# A fitted model's guesses for known or invented materials

Rb₂AsH₁₈C₁₂N₂ (C2/c); ML-r²SCAN; hole mass: 8 m₀
Ag1 Ca1 Ge2 O6 (C2/c); ML-r²SCAN; hole mass: 8 m₀
Cs1 Fr2 La3 Mn3 Se9 (P1̄); ML-r²SCAN+rVV10; hole mass: 9 m₀
CsCuZrSe2S (Cmcm); ML-r²SCAN; hole mass: 0.5 m₀
Cu₂C₄As₂H₃SCl (P1̄); ML-r²SCAN+rVV10; hole mass: 2.7 m₀
Bi1 Cu1 O6 Zn2 (C2/m); ML-r²SCAN; hole mass: 2.9 m₀
P2 S5 Se6 Sn4 Zr1 (Pbca), carriers: holes; ML-HSE06 with spin-orbit coupling where it matters, averaged at 300 K, over all directions; avg. m_h* at the HSE06 level: 1.2 m₀
B3 N1 O6 (C2); ML-r²SCAN; hole mass: 5 m₀
K4 Rb2 S15 (P4̄); ML-r²SCAN+rVV10; hole mass: 7 m₀
As1 B1 Se4 (I4̄); ML-r²SCAN+rVV10; hole mass: 0.7 m₀
K2 Ru1 Se12 Te3 (R3̄m); ML-r²SCAN; hole mass: 1.8 m₀
Br9 Cd2 Pb1 Tl3 (P2₁); ML-r²SCAN; hole mass: 1.5 m₀